Neural-network predictions for possibly hypothetical materials (not calculations):

Compound & Space group & Method & C$_{abs}$/V of a small sphere in water (400–700 nm) [μm²/μm³] \\
\hline
GaNi$_{2}$VO & P4/mmm & ML-r²SCAN & 15.9 \\
KSi$_{18}$As$_{6}$ & P$\bar{3}$1m & ML-r²SCAN & 4.03 \\